Surrogate-model predictions for real and hypothetical materials (not calculations)

ZnP4 (P41212), N on P's site, in the growth that favours it most by ML-r2SCAN with HSE06 band edges (remark: further charges may be stable) → energy of defect formation with the Fermi level at the gap centre 1.41 eV